Approximate values: calculated results with some random noise added.

With exchange and correlation described by approximate DFT-r2SCAN, the complex binding energy ((B_C-F_i) (q = +2) from B_C (q = +1) + F_i (q = +1), > 0 is attractive) for B on C's site next to interstitial F in 4H-SiC (P63mc) is about 2.24 eV.
For reference, the approximate DFT-r2SCAN complex binding energy ((Ge_Si-Vac_N) (q = -2) from Ge_Si (q = 0) + Vac_N (q = -2), > 0 is attractive) for Ge at the Si position neighboring a N vacancy defect in β-Si3N4 is about 1.76 eV.
When Ca at the Y position neighboring F at the O position in cubic Y2O3 is treated with approximate DFT-HSE06, the complex binding energy ((Ca_Y-F_O) (q = -2) from Ca_Y (q = -1) + F_O (q = -1), > 0 is attractive) is -0.22 eV.
Applied to Mg at the Zr position neighboring Ta at the Zr position in monoclinic ZrO2 (P2_1/c), approximate PBE0 gives the complex binding energy ((Mg_Zr-Ta_Zr) (q = -2) from Mg_Zr (q = -2) + Ta_Zr (q = 0), > 0 is attractive) as about 0.18 eV.
In approximate PBE0, the complex binding energy ((Hf_Si-Na_i) (q = -1) from Hf_Si (q = 0) + Na_i (q = -1), > 0 is attractive) associated with Hf at the Si position neighboring a Na interstitial in alpha-quartz SiO2 (remark: the host may rearrange around Hf_Si–Na_i(-1); the host may rearrange around Na_i(-1)) is 0.85 eV.
Using approximate PBE0, we find that the complex binding energy ((Be_Ga-Li_i) (q = 0) from Be_Ga (q = -1) + Li_i (q = +1), > 0 is attractive) for Be on Ga's site next to interstitial Li in beta-Ga2O3 (C2/m) is about 1.24 eV.
Within the approximate DFT-HSE06 approximation, the complex binding energy ((C_i-O_i) (q = 0) from C_i (q = 0) + O_i (q = 0), > 0 is attractive) for a C interstitial neighboring an O interstitial in c-Si takes the value about 1.52 eV.
Note that the approximate DFT-r2SCAN complex binding energy ((Be_Ga-F_O) (q = 0) from Be_Ga (q = -1) + F_O (q = +1), > 0 is attractive) for Be at the Ga position neighboring F at the O position in β-Ga2O3 is about 0.82 eV.
